Estimates for ideal, clean interfaces

IrF3(10-14) covered by Sr3SnO(100) | estimated r2SCAN+rVV10 (remark: this method failed a lab check: work of separation) | ideal work of separation (W_sep): 3.64 J/m²
SiO2(101) [P41212] covered by TiGe2(010) | estimated r2SCAN+rVV10 (remark: this method failed a lab check: work of separation) | ideal work of separation (W_sep): 2.15 J/m²